These calculated values have been blurred a little, so none is exact

- α-quartz SiO2, substitutional Al on the Si site in the first coordination shell of a single S atom replacing O: approximate HSE06 transition level for 0/-1 relative to the VBM 2.78 eV
- 4H-SiC, F_C-Mg_Si complex: approximate HSE06 position of the +1/-1 level above the VBM 1.95 eV
- beta-Si3N4 in P63/m, Mg substituting for Si: approximate HSE06 thermodynamic charge transition level (0/-1) from the valence band 0 eV
- monoclinic HfO2 in P21/c, yttrium replacing a hafnium atom paired with interstitial copper: approximate HSE06 transition level above valence band (+2/+1) 1.09 eV
- alpha-Al2O3 in R-3c, Cl on the O site next to Zr at an Al site: approximate HSE06 (remark: Cl_O–Zr_Al(-1) has rearranged away from the named sites; the host may rearrange around Cl_O–Zr_Al(-1); Cl_O–Zr_Al(-2) has rearranged away from the named sites; the host may rearrange around Cl_O–Zr_Al(-2)) transition level above valence band (-1/-2) 7.09 eV
- baddeleyite (ZrO2), substitutional C on the O site and a single N atom replacing O on neighbouring sites: approximate HSE06 (remark: a level of C_O–N_O may be missing) +5/+3 level, VBM-referenced 2.85 eV